Surrogate-model predictions

R-3c Ni3C(01-12) on Fm-3m CaO(100) was studied in estimated r2SCAN+rVV10 (remark: this method failed a lab check: work of separation), where its work of separation equals 1.47 J/m².
P6_3/mmc GaS(0001) on Fm-3m GeTe(111) was studied in estimated r2SCAN+rVV10, where its work of separation equals 0.23 J/m².
P-6m2 ZrTe(10-11) on Cmcm SrSn(010) was studied in estimated r2SCAN+rVV10, where its work of separation equals 1.37 J/m².
P2_13 RhSi(110) on Fd-3m LaPt2(110) was studied in estimated r2SCAN+rVV10, where its work of separation equals 3.08 J/m².
Within estimated r2SCAN+rVV10, Pnma IrSi(101) on P-4m2 InGaAs2(001) [zincblende (100)] (remark: this method failed a lab check: work of separation) is found to have a work of separation of 1.57 J/m².
Fm-3m Pb(111) on Cmcm HfSi2(010) was studied in estimated r2SCAN+rVV10, where its work of separation equals 1.99 J/m².
C2/m Ta2Te3(20-1) on Pnna GeAsSe(001) was studied in estimated r2SCAN+rVV10 (remark: this method failed a lab check: work of separation), where its work of separation equals 0.25 J/m².
Within estimated r2SCAN+rVV10, Pm-3m SrHg(111) on I4/mcm CuAl2(211) is found to have a work of separation of 1.67 J/m².
Within estimated r2SCAN+rVV10, P6_3/mmc C(0001) on P6_3/mmc Hf(10-10) is found to have a work of separation of 1.2 J/m².
P-6m2 MoC(11-20) on I-42d SiO2(101) was studied in estimated r2SCAN+rVV10 (remark: this method failed a lab check: work of separation), where its work of separation equals 2.35 J/m².
Within estimated r2SCAN+rVV10, Sb(0001)/Ta2O5(110) (remark: this method failed a lab check: a work of adhesion's change between two substrates) is found to have a work of separation of 0.38 J/m².
Pbcn Mo2C(101) on P63/mmc Tl(0001) was studied in estimated r2SCAN+rVV10, where its work of separation equals 2.02 J/m².
Fd-3m TiW(111) [bcc (111)] on Pm-3m CoGa(111) was studied in estimated r2SCAN+rVV10, where its work of separation equals 5.04 J/m².
Within estimated r2SCAN+rVV10, Pm-3m MgPd(110) on Pmn2_1 AgCd2GaS4(100) (remark: this method failed a lab check: work of separation) is found to have a work of separation of 1.3 J/m².
Within estimated r2SCAN+rVV10, Pn-3m Cu2O(110) on Ibam SiSe2(010) is found to have a work of separation of 0.74 J/m².
P6/mmm TiB2(0001) on I4/mmm Y2BiO2(103) was studied in estimated r2SCAN+rVV10, where its work of separation equals 2.8 J/m².
P63/mmc C(0001) on I4/mmm La2O2Te(103) was studied in estimated r2SCAN+rVV10 (remark: this method failed a lab check: work of separation), where its work of separation equals 0.32 J/m².
Within estimated r2SCAN+rVV10, Pm-3m TaIr3(110) on Pm-3n V3Sb(110) is found to have a work of separation of 6.84 J/m².
Pm-3m ScRh3(110) on P-3m1 CaI2(0001) was studied in estimated r2SCAN+rVV10 (remark: this method failed a lab check: work of separation), where its work of separation equals 0.65 J/m².
Imma BaAg2(011) on Pm-3m HfIr3(111) was studied in estimated r2SCAN+rVV10, where its work of separation equals 2.17 J/m².
P4/mmm FePt(100) on I4/m Nb4N5(001) was studied in estimated r2SCAN+rVV10, where its work of separation equals 2.82 J/m².
Within estimated r2SCAN+rVV10, Fm-3m ThGe(100) on Fm-3m Pt(111) is found to have a work of separation of 3.9 J/m².
Within estimated r2SCAN+rVV10, I-42m Ag2ZnSnS4(001) on R-3m CaCN2(01-12) is found to have a work of separation of 0.54 J/m².
Within estimated r2SCAN+rVV10, Zr(0001)/Y-terminated YB2(0001) (remark: this method has passed no lab check, and failed one on pairs that react) is found to have a work of separation of 2.51 J/m².